Estimated by a model fitted to DFT

According to surrogate r²SCAN+rVV10, I4/m Ta4N5(100) on Pm-3m NbO(100) has an ideal work of separation (W_sep) of 3.22 J m⁻².

At the surrogate r²SCAN+rVV10 level, cubic LaNi2(100) on an A15 Nb3Te(110) substrate shows an ideal work of separation (W_sep) of 3.67 J m⁻².

According to surrogate r²SCAN+rVV10, Pt3Sn(111) on B-ended YB2(0001) (aluminium diboride structure) (remark: this method has passed no lab check, and failed one on pairs that react) has a separation work of 4.01 J m⁻².

According to surrogate r²SCAN+rVV10, orthorhombic AlGaN2(100) [wurtzite (11-20)] on an antifluorite Na2O(110) substrate has an ideal work of separation (W_sep) of 1.3 J m⁻².

At the surrogate r²SCAN+rVV10 level, cubic TiC(100) on a cubic InSb(100) substrate (remark: this method failed a lab check: work of separation) shows an ideal work of separation (W_sep) of 0.93 J m⁻².

According to surrogate r²SCAN+rVV10, body-centered cubic Ta(111) on a tetragonal Ga2Te5(100) substrate (remark: this method failed a lab check: work of separation) has an ideal work of separation (W_sep) of 3.28 J m⁻².

At the surrogate r²SCAN+rVV10 level, P4/mmm CuAu(001) on I4/mmm MoSi2(001) shows an ideal work of separation (W_sep) of 3.63 J m⁻².

According to surrogate r²SCAN+rVV10, fcc Cu(110) on a monoclinic BiO2(100) substrate (remark: this method failed a lab check: work of separation) has an ideal work of separation (W_sep) of 1.37 J m⁻².

At the surrogate r²SCAN+rVV10 level, Pnma Ir3Si4(100) on P63/mmc Ru(0001) shows an ideal work of separation (W_sep) of 4.16 J m⁻².

According to surrogate r²SCAN+rVV10, orthorhombic ScGe(111) on a cubic NaCl(100) substrate (remark: this method failed a lab check: work of separation) has an ideal work of separation (W_sep) of 0.28 J m⁻².

At the surrogate r²SCAN+rVV10 level, hexagonal AlB2(0001) on a cubic antiperovskite Sr3BiN(100) substrate (remark: this method failed a lab check: work of separation) shows an ideal work of separation (W_sep) of 1.45 J m⁻².

At the surrogate r²SCAN+rVV10 level, Pm-3m Cu3Au(100) on I4/m Ti5Se4(110) shows an ideal work of separation (W_sep) of 1.63 J m⁻².

According to surrogate r²SCAN+rVV10, tetragonal CsN3(100) on a trigonal Pr2O3(0001) substrate has an ideal work of separation (W_sep) of 0.74 J m⁻².

At the surrogate r²SCAN+rVV10 level, hexagonal ZrB2(10-11) on an orthorhombic BaPd(010) substrate shows an ideal work of separation (W_sep) of 1.61 J m⁻².

According to surrogate r²SCAN+rVV10, Pnnm Bi2O2S(110) on P-6m2 GaSe(0001) has an ideal work of separation (W_sep) of 0.26 J m⁻².

At the surrogate r²SCAN+rVV10 level, cubic Ir3Ge7(110) on a monoclinic CoGe(100) substrate shows an ideal work of separation (W_sep) of 2.52 J m⁻².

According to surrogate r²SCAN+rVV10, tetragonal Ta2Ni(110) on an orthorhombic CaBr2(100) substrate (remark: this method failed a lab check: work of separation) has an ideal work of separation (W_sep) of 1.15 J m⁻².

According to surrogate r²SCAN+rVV10, rhombohedral InF3(01-12) on a monoclinic Mg3P2O8(011) substrate has an ideal work of separation (W_sep) of 0.9 J m⁻².

At the surrogate r²SCAN+rVV10 level, cubic SiGe(110) on a cubic BP(110) substrate shows an ideal work of separation (W_sep) of 2.08 J m⁻².

At the surrogate r²SCAN+rVV10 level, hexagonal Ru(0001) on a trigonal SrZn2P2(0001) substrate (remark: this method failed a lab check: work of separation) shows an ideal work of separation (W_sep) of 2.41 J m⁻².

At the surrogate r²SCAN+rVV10 level, body-centered cubic Nb(110) on a tetragonal ZnGeAs2(110) substrate (remark: this method failed a lab check: work of separation) shows an ideal work of separation (W_sep) of 2.74 J m⁻².

According to surrogate r²SCAN+rVV10, cubic V3Sb(110) on an orthorhombic ScGe(001) substrate has an ideal work of separation (W_sep) of 3.58 J m⁻².

According to surrogate r²SCAN+rVV10, face-centered cubic Au(111) on a Td-TaIrTe4(001) substrate has an ideal work of separation (W_sep) of 0.76 J m⁻².

At the surrogate r²SCAN+rVV10 level, I4/mcm Zr2Si(001) on I4/mmm In(001) shows an ideal work of separation (W_sep) of 2.64 J m⁻².

According to surrogate r²SCAN+rVV10, orthorhombic IrSi(011) on a monoclinic Ta2O5(100) substrate (remark: this method failed a lab check: work of separation) has an ideal work of separation (W_sep) of 1.27 J m⁻².

According to surrogate r²SCAN+rVV10, Fm-3m NdTe(100) on P42/mnm MgSb2O6(100) (remark: this method failed a lab check: work of separation) has an ideal work of separation (W_sep) of 2.52 J m⁻².

According to surrogate r²SCAN+rVV10, CsCl-type PrMg(111) on a trigonal Sc2C(0001) substrate has an ideal work of separation (W_sep) of 1.89 J m⁻².

According to surrogate r²SCAN+rVV10, orthorhombic Sb2S3(101) on a cubic SrN2O6(100) substrate has an ideal work of separation (W_sep) of 0.21 J m⁻².

According to surrogate r²SCAN+rVV10, R-3c Al2O3(0001) on R-3m UO2F2(0001) has an ideal work of separation (W_sep) of 0.54 J m⁻².

At the surrogate r²SCAN+rVV10 level, P-Ti3AlC(111) on a rhombohedral Ni3S2(01-12) substrate shows an ideal work of separation (W_sep) of 3.59 J m⁻².

At the surrogate r²SCAN+rVV10 level, γ-Ni(111) on a tetragonal Ba3TiS5(001) substrate (remark: this method failed a lab check: work of separation) shows an ideal work of separation (W_sep) of 1.25 J m⁻².

At the surrogate r²SCAN+rVV10 level, face-centered cubic Pt(110) on a tetragonal TaAs(103) substrate shows an ideal work of separation (W_sep) of 3.5 J m⁻².